This document contains no calculations or measurements, only machine-learned estimates of what each named method would give. Some random noise has been added.

The pair dissociation energy (energy needed to split the neutral pair into isolated neutral defects) obtained with ML-HSE06 for the 1NN complex of Sc on a host lattice site with one Mn atom in an interstitial position in silicon is 1.8 eV.
[ML-HSE06] The pair binding energy (energy of the isolated neutral defects minus that of the neutral pair) for a substitutional Cd atom and one Se atom in place of a host Ge atom on neighbouring sites in Ge is 1.9 eV.
For the incremental binding energy (separate cluster and interstitial minus the combined complex, all neutral) for silicon containing one Cu atom in an interstitial position attached to a vacancy whose nearest neighbours include three Te, the ML-HSE06 value is 2.06 eV.
[ML-HSE06] The complex binding energy (sum of the two neutral formation energies minus that of the neutral pair) for SiGe (F-43m) with one O atom in an interstitial position sitting right next to N at an interstitial site is 1.6 eV.
Density functional theory with ML-HSE06 puts the neutral-pair binding energy for the first-neighbour pair formed by a single Te atom replacing Ge and the Cr interstitial in germanium at about 0.9 eV.
Turning to a complex of the O-on-Ge substitution and Nb on a host lattice site at nearest-neighbour separation in Ge (remark: all defects neutral), the ML-HSE06 defect-defect binding energy amounts to 2.6 eV.
The value we adopt for the ML-HSE06 stepwise interstitial binding energy of the N interstitial bound to the In3V cluster in Ge (remark: all defects neutral) is 3.78 eV.
